Estimates for ideal, clean interfaces

Bi(01-15) [R-3m] on a CaSnF6(11-20) [R-3] substrate | estimated r2SCAN+rVV10 (remark: this method failed a lab check: work of separation) | work of separation (WoS): 0.31 J/m2
InTe(100) [Fm-3m] on a Cs(110) [Im-3m] substrate | estimated r2SCAN+rVV10 | work of separation (WoS): 0.75 J/m2
RbSmO2(10-14) [R-3m] on a KCl(110) [Fm-3m] substrate | estimated r2SCAN+rVV10 | work of separation (WoS): 0.4 J/m2
P63/mcm Hf5Al3N(10-10) on Pnma CaSnO3(001) | estimated r2SCAN+rVV10 (remark: this method failed a lab check: work of separation) | work of separation (WoS): 3.46 J/m2
TaAs(103) [I4_1md] on a GdNbO4(010) [C2/c] substrate | estimated r2SCAN+rVV10 (remark: this method failed a lab check: work of separation) | work of separation (WoS): 0.83 J/m2
Cmcm VB(010) on Pmmn TaNi3(100) | estimated r2SCAN+rVV10 | work of separation (WoS): 5.31 J/m2
ScNiSb(100) [F-43m] on a GaN(100) [F-43m] substrate | estimated r2SCAN+rVV10 | work of separation (WoS): 3.43 J/m2
Co2MnSn(100) [Fm-3m] on a LuMg(100) [Pm-3m] substrate | estimated r2SCAN+rVV10 | work of separation (WoS): 3.87 J/m2
P63/mmc Be(10-10) on P63/mmc NiAs(10-11) | estimated r2SCAN+rVV10 | work of separation (WoS): 2.69 J/m2
Sn(100) [I4_1/amd] on a Ta2AlC(0001) [P6_3/mmc] substrate | estimated r2SCAN+rVV10 | work of separation (WoS): 3.28 J/m2
TiGe2(001) [Fddd] on a PbS(100) [Fm-3m] substrate | estimated r2SCAN+rVV10 (remark: this method failed a lab check: work of separation) | work of separation (WoS): 1.06 J/m2
Ti(10-11) [P6_3/mmc] on a Cu3Al(100) [Pmmn] substrate | estimated r2SCAN+rVV10 | work of separation (WoS): 3.72 J/m2
MoSi2(101) [I4/mmm] on a Ru(10-10) [P6_3/mmc] substrate | estimated r2SCAN+rVV10 | work of separation (WoS): 5.1 J/m2
TiNb3O6(10-11) [R-3] on an ErAuSn(110) [F-43m] substrate | estimated r2SCAN+rVV10 | work of separation (WoS): 1.66 J/m2
Ti6Ge5(110) [Ibam] on a CoSn(20-21) [P6/mmm] substrate | estimated r2SCAN+rVV10 | work of separation (WoS): 3.58 J/m2
P21/c MoO2(10-1) on R-3m RbLaS2(0001) | estimated r2SCAN+rVV10 (remark: this method failed a lab check: work of separation) | work of separation (WoS): 0.34 J/m2
CaF2(110) [Fm-3m] on a LiCl(100) [Fm-3m] substrate | estimated r2SCAN+rVV10 | work of separation (WoS): 0.46 J/m2
Au(001) in contact with HfSi(210) (FeB structure) | estimated r2SCAN+rVV10 (remark: this method has passed no lab check, and failed one on pairs that react) | interfacial cleavage energy: 2.75 J/m2
NdMg2(100) [Fd-3m] on an AlSb(110) [F-43m] substrate | estimated r2SCAN+rVV10 (remark: this method failed a lab check: work of separation) | work of separation (WoS): 1.61 J/m2
Nb(110) on HfN(001) (rock salt structure) | estimated r2SCAN+rVV10 (remark: this method has passed no lab check, and failed one on pairs that react) | interfacial cleavage energy: 3.34 J/m2
Tl(10-10) [P6_3/mmc] on a ThSiO4(110) [I4_1/amd] substrate | estimated r2SCAN+rVV10 (remark: this method failed a lab check: work of separation) | work of separation (WoS): 0.49 J/m2
I-4 Ti3Ge(110) on F-43m CdS(110) | estimated r2SCAN+rVV10 (remark: this method failed a lab check: work of separation) | work of separation (WoS): 1.84 J/m2
TiSb2(112) [I4/mcm] on an InSbS3(001) [Pnma] substrate | estimated r2SCAN+rVV10 (remark: this method failed a lab check: work of separation) | work of separation (WoS): 0.81 J/m2
Immm LiC(101) on F-43m AlSb(100) | estimated r2SCAN+rVV10 | work of separation (WoS): 0.76 J/m2